Estimated by a model fitted to DFT

{"formula": "Si2N2O", "sg": "Cmc21", "case": "chromium interstitial next to interstitial nickel", "xc": "ML-estimated HSE06", "remark": "shallow levels aren't counted", "+3/+2 ionization level above the VBM [eV]": 0.21}
{"formula": "BAs", "sg": "F-43m", "case": "H atom at an interstitial site [-1], zinc-blende", "xc": "surrogate r2SCAN", "migration enthalpy [eV]": 1.08}
{"formula": "4H-SiC", "case": "nearest-neighbor pair of a C interstitial and substitutional As on the C sublattice", "xc": "ML-predicted HSE06", "binding energy, neutral complex from neutral partners [eV]": 1.18}
{"formula": "Ga2O3", "case": "+2 state of mobile interstitial W, β-phase", "xc": "ML-HSE06", "migration barrier [eV]": 1.32}